Machine-learning estimates for real and hypothetical materials:

1. Ir3Si4(100) (Pnma) on a Si(100) (Fd-3m) substrate: ML-r²SCAN+rVV10 (remark: this method failed a lab check) work of separation per unit area 2.8 J/m2
2. SrCa2MgO4 (No. 6): ML-r²SCAN and r²SCAN+rVV10 static dielectric constant κ 14
3. Fe2CoSi (No. 99): ML-r2SCAN meta-GGA average linear thermal expansivity at T = 300 K 11 ppm/°C
4. Ag2CuAsTe4 (I-4), (211) surface: ML-RPBE O adsorption energy (RPBE) 1.5 eV
5. WS2(0001) (P63/mmc) on an Y2SiO5(20-1) (C2/c) substrate: ML-r²SCAN+rVV10 (remark: this method failed a lab check) work of separation per unit area 0.4 J/m2
6. MoO3(11-20) slab (No. 167), from the bulk band edges: ML-HSE06 hybrid DFT valence band maximum below the vacuum level 9.2 eV
7. amorphous As36Si32Y26Ti6 oxide: ML-r2SCAN meta-GGA (remark: a learned potential made the glass) estimated Eg including tail states 3.6 eV
8. K2Na3B3 (No. 123): ML-DFT (PBEsol) modulus of elasticity in shear 6 GPa
9. Os(0001) on Hf-ended SrHfO3(101) (orthorhombic perovskite structure): ML-r²SCAN+rVV10 with HSE06 band edges Schottky barrier to the conduction band 2.9 eV
10. Sr(OH)I (No. 62), I and Sr on each other's sites, charge: 0: ML-r2SCAN meta-GGA site-exchange energy for two neighboring atoms 5.8 eV
11. SnMoO4 (P213): ML-r2SCAN meta-GGA (remark: without LO-TO splitting) top zone-centre optical mode 953 cm^-1
12. Cu2Zn3Ga (No. 164): ML-r²SCAN, from the Fermi surface average plasma frequency ωp 8.2 eV